compound	symmetry	system	method	remark	result
Mn3Pd12Te	P4/mmm	-	ML-r2SCAN meta-GGA	-	formation energy -0.3 eV/atom
bct indium metal	-	dilute-limit Ga incorporation	ML-r2SCAN meta-GGA	-	heat of solution from its element 0.4 eV
Na3MgGa3F8	R-3m	-	ML-r2SCAN+rVV10	-	mean electron effective mass 0.6 m_e
BaLaAgTe3(011) slab	Cmcm, #63	from the bulk band edges	ML-HSE06 hybrid DFT	-	ionization energy 5.6 eV
TiHf3O8	Immm	O migration by the vacancy mechanism, charge: -2, path: the easiest	ML-HSE06 on a learned potential's paths	-	migration barrier 0.9 eV
Li2Pr2Be15Au	R-3m, #166	-	ML-r2SCAN meta-GGA	-	bulk modulus 87 GPa
Pd(001) on a SrSnO3(001) substrate	-	-	ML-r2SCAN+rVV10	this method failed a lab check	work of separation 1.7 J/m²
NiAsS3(30-1) slab	P21/m, #11	-	ML-r2SCAN+rVV10	-	surface energy 0.3 J/m2
C17H11LaO11	P-1, #2	-	ML-r2SCAN meta-GGA	-	hole mass 11 m_e
Ca2Cu3Au8Al6(101) slab	Cmce, #64	-	ML-r2SCAN meta-GGA	-	surface energy 1.1 J/m2
GdDyIr6C4(1-10) slab	P-1, #2	-	ML-r2SCAN meta-GGA	-	work function 4.3 eV
monolayer MoS2 on Mo(111)	-	-	ML-r2SCAN+rVV10	-	unrelaxed work of separation 2.1 J/m²
Ba4As2O(001)/Gd2Ti2O7(100) heterojunction	-	-	ML-r2SCAN+rVV10 with HSE06 band edges	4f levels left out	valence offset (film less substrate) 3.4 eV
1L-SnS supported on ZrSiS	-	-	ML-r2SCAN+rVV10 with HSE06 band edges	this method failed a lab check	electron barrier 1.6 eV
Cu (copper)	-	dilute-limit Ir incorporation	ML-r2SCAN meta-GGA	-	heat of solution from its element 0.3 eV
HfSiS(001) on a Cs2SnCl6(111) substrate	-	-	ML-r2SCAN+rVV10	this method failed a lab check	work of separation 0.2 J/m²